Calculated results with some random noise added

According to approximate HSE06, Zn on the In sublattice in the first coordination shell of one H atom in an interstitial position in cubic InP (F-43m) has a binding energy (positive if they attract) (Zn_In(-1) + H_i(+1) → Zn_In–H_i(0)) of 0.84 eV.
According to approximate HSE06, a complex of strontium on the hafnium site and substitutional yttrium on the hafnium sublattice in HfZrO4 (Pc) (an ordered alloy) has a binding energy (attraction positive) for Sr_Hf(-2) + Y_Hf(-1) → Sr_Hf–Y_Hf(-3) of -0.42 eV.
At the approximate HSE06 level, F substituting for O and one F atom in place of a host O atom side by side in theta-Al2O3 shows a reaction energy gain for F_O(-1) + F_O(+1) → F_O–F_O(0) of 1.14 eV.
At the approximate HSE06 level, La in place of one Hf atom next to substitutional Sr on the Hf sublattice in polar orthorhombic HfO2 shows a binding energy (positive if they attract) (La_Hf(-1) + Sr_Hf(0) → La_Hf–Sr_Hf(-1)) of -0.03 eV.
At the approximate HSE06 level, N on O's site next to a vacancy of O in bixbyite Sc2O3 shows a binding energy (positive if they attract) (N_O(0) + v_O(+2) → N_O–v_O(+2)) of 0.23 eV.
According to approximate HSE06, Al on Si's site next to C on O's site in alpha-quartz SiO2 (remark: Al_Si–C_O(-1) is lower with its parts further apart) has a binding energy (positive if they attract) (Al_Si(-1) + C_O(0) → Al_Si–C_O(-1)) of -0.41 eV.